Estimates, from a fitted model

Columns: ML-estimated work function [eV]; ML-estimated thermal expansion coefficient [10⁻⁶/K]; ML-estimated total thermal conductivity [W/(cm K)]; ML-estimated Debye temperature [K]; ML-estimated bulk modulus [gigapascals]
Mn3Se2 [P21/m]: 4.17, 19.5, 0.0256, 260, 50
Ce₀.₈Er₀.₂: 2.92, 7.7, 0.081, 140, 23.5
Sc₀.₀₄Hf₀.₉₆B₂: 4.26, 5.9, 1.04, 720, 256
tristrontium diphosphide (Sr₃P₂) [C2/m]: 2.88, 16.7, 0.0176, 260, 41.5
MnNiO₂: 4.79, 10.9, 0.099, 530, 165
SnCaS2: 4.21, 15.4, 0.0165, 280, 48.7
Bi₂.₄₇As₁.₅₃ [R3̄m]: 4.43, 13.1, 0.067, 160, 40.6
Ca2BeFe3P4: 3.07, 13.8, 0.0484, 400, 75
Dy0.95Gd0.05: 3.24, 10.1, 0.075, 180, 42.1
MnB₂Te₄: 4.65, 10.0, 0.0419, 210, 40.3
Li₀.₇₃Zn₀.₅Ge₁.₅Ga₀.₂₇N₃: 5.37, 6.4, 0.135, 610, 146
RbCdC₃O₃N₃: 4.68, 19.6, 0.0151, 220, 20.9
CRb6NSnCl3: 2.79, 32.4, 0.0052, 140, 15.1
Ru7Pb: 4.63, 8.2, 0.213, 360, 249
TlBi₀.₁₆Sb₀.₈₄Te₂: 4.76, 20.0, 0.0079, 160, 34.2
Pr₀.₈Ho₀.₂: 3.05, 11.4, 0.092, 150, 32.3
Pr₂Si₅.₂₅Ni₁.₇₅P₄: 4.24, 9.8, 0.136, 440, 102
HfB₆: 5.06, 5.2, 0.406, 610, 203
Sc₅P₃: 3.19, 11.7, 0.0405, 460, 99
CuSc2O4: 5.28, 10.0, 0.071, 520, 161
K₆Tc₄Ni₄I₈O₁₇: 4.82, 24.7, 0.0150, 170, 18.9
Sn₂Sb₂Te₅ [Fm3̄m]: 5.02, 19.0, 0.0051, 170, 34.4
NdSe₃: 4.97, 14.3, 0.077, 210, 49.8
La₀.₄₆Ca₀.₅₄B₆: 2.78, 5.3, 0.380, 900, 175
La0.24Sr0.76B6 [Pm-3m]: 2.58, 5.5, 0.178, 810, 162
Sr2Ce3Ni7P10: 3.47, 12.4, 0.0407, 380, 106
CaMn₂ [P6/mmm]: 2.88, 17.6, 0.054, 330, 60
CH5O2HgCl3: 5.10, 32.6, 0.0070, 170, 11.2
Na3Lu2Ga4: 2.49, 24.8, 0.128, 240, 43.8
NdB₂.₄O₃.₆: 4.09, 9.9, 0.057, 480, 113
CeN₃O₉: 5.04, 23.9, 0.0178, 250, 24.2
Nb₀.₆Cr₀.₄B: 4.28, 6.8, 0.298, 760, 272